# Predictions of a model fitted to DFT for materials that may not exist

| formula | symmetry | case | method | surface energy [J/m2] |
|---|---|---|---|---|
| HfCrAs | P-62m | (0001) surface | ML-r2SCAN+rVV10 | 2.09 |